ML estimates for possibly hypothetical materials (not first-principles results).

crystal, space group, case, theory, result
C₄H₄Li₂O₆, P2₁/c, (001) slab, ML-r2SCAN+rVV10, γ_surf 0.34 J/m^2
MgRh₃Ga₂, P6/mmm, -, ML-DFT-r2SCAN, bulk modulus K 153 GPa